Crystal & Space group & Case & Theory & Remark & Result \\
\hline
In$_{0.3125}$Al$_{0.6875}$P–In$_{0.125}$Al$_{0.625}$Ga$_{0.25}$As$_{0.625}$Sb$_{0.375}$ heterointerface grown on GaAs(001) & - & - & ML-HSE06 with spin–orbit coupling & this method failed a lab check & electron barrier from the first layer into the second 0.25 eV \\
MoNi3 on β-Ga2O3(001) & - & - & ML-DFT (r2SCAN) & - & interface energy 2.09 J/m² \\
Pb4Te9 & Pca21 & Br on Te's site & ML-r2SCAN+rVV10 with HSE06 band edges & further charges may be stable & transition level above valence band (+1/0) 0.51 eV \\
amorphous Zn59Si22W13In6 oxide & - & - & ML-DFT (r2SCAN) & a learned potential made the glass & static dielectric constant 10.7 \\
tetragonal CuGaPbS$_4$ (copper gallium lead sulfide) & I$\bar{4}$, No. 82 & N incorporated on the S sublattice & ML-r2SCAN with HSE06 band edges & further charges may be stable & transition level above valence band (0/-1) 0.61 eV \\
orthorhombic BaLa$_4$Ga$_4$TiO$_{15}$ & Cmmm, No. 65 & - & ML-hybrid DFT (HSE06) & - & predicted band gap 4.42 eV \\
(100)-oriented monoclinic Ti-Ni-Hg-Pd compound Ti$_2$Ni$_5$Hg$_4$Pd$_5$ surface & Pm, No. 6 & - & ML-RPBE & - & adsorption energy of OH by RPBE 0.67 eV \\
amorphous Se84H16 at 2.424 g/cm³ & - & - & ML-r2SCAN+rVV10 & a learned potential made the glass & Young's modulus 24.1 GPa \\
orthorhombic Y-Pt-Al compound YPt$_3$Al$_2$ & Cmmm, No. 65 & - & ML-DFT (r2SCAN) & - & shear modulus 77 GPa \\
amorphous Te-Ga-Se-Ge (14 at.% Ga, 14 at.% Se and 12 at.% Ge, balance Te) & - & - & ML-r2SCAN with HSE06's shift & a learned potential made the glass; this method failed a lab check & predicted Tauc gap 0.70 eV \\
monoclinic FrYAs$_2$S$_7$ & P2/c, No. 13 & - & ML-DFT (r2SCAN) & - & electronic permittivity 4.71 \\
Hf6ZrMnTl4S15 & Cmcm & - & ML-DFT (r2SCAN) & - & plasma frequency 1.34 eV \\
monoclinic RbMoH$_2$Cl$_8$ & C2/c, No. 15 & - & ML-r2SCAN+U+rVV10 & - & hole mass 6.2 m_e \\
amorphous Hf-Zr-Si-O (cation ratio Hf:Zr:Si = 65:24:11) & - & - & ML-r2SCAN+rVV10 & a learned potential made the glass & Young's modulus 138 GPa \\
bcc niobium & - & dilute Ru solute & ML-DFT (r2SCAN) & - & heat of solution from its element -1.14 eV \\
Zn$_{0.1875}$Mg$_{0.8125}$S–AlAs$_{0.9375}$Sb$_{0.0625}$ heterointerface grown on ZnSe(001) & - & - & ML-HSE06 with spin–orbit coupling & this method failed a lab check & hole barrier from the first layer into the second -2.15 eV \\